Estimates, from a fitted model

# ML-estimated highest phonon frequency [cm^-1]; ML-estimated formation enthalpy [eV/atom]
NdBiIrSe5 is 211 -0.89
SrMg6MnSn4 is 264 -0.34
Al₉Te₁₄ is 377 -0.70
Li₂MgW₂Se₈ is 397 -0.74
MnPS is 457 -0.65
ReNa₂F₆ is 640 -2.65
CdRbSb₂As is 205 -0.29
Gd₃ScFe₄O₁₂ is 677 -2.83
GaMn₃Li₂F₈ is 575 -2.85
La(OLi)3 is 633 -2.70
Ba₉TeW₃O₂₀ is 863 -2.80
Bi₂NiGa₂S₇ is 407 -0.58
Ca2Mn3S8 is 415 -1.22
Ta₄La₃KO₁₅ is 907 -3.35
PtCs₂F₄ is 513 -2.32
Er3Br8 is 209 -2.16
SiPbO₄ is 977 -1.94
Mn3Si2S2 is 468 -0.57
BHBr₂ is 2320 -0.50
rhombohedral MoNi₃O₆ (R3) is 788 -1.56
orthorhombic Cu₀.₂Ni₀.₈Ge (Pnma) is 291 -0.26
Co₂K₉O₇ is 594 -1.41
CuLu₂O₄ is 631 -2.97
PdGeO₂ is 785 -1.33
Bi₂ZnO₄ is 628 -1.36
Ni₃ZnTa₂O₉ is 812 -2.19
Ge0.9Mg0.1 is 278 -0.02
NaBrF₆ is 598 -1.42
LiSn2As2 is 286 -0.30
KAsS₂O₉ is 1291 -1.63
Zn₄Ta₂O₉ is 811 -2.42
Mg₂As₀.₁₈P₁.₈₂O₇ is 1224 -2.83